Output of a DFT surrogate for real and hypothetical materials (not first-principles results)

Task: estimate the ML-r2SCAN result for K dissolved in Pd at 800 K.
Answer: grain-boundary segregation free energy ΔG_seg -0.92 eV

Q: What does ML-r2SCAN give for Br in Al at 500 K?
A: The grain-boundary segregation free energy ΔG_seg is -1.64 eV.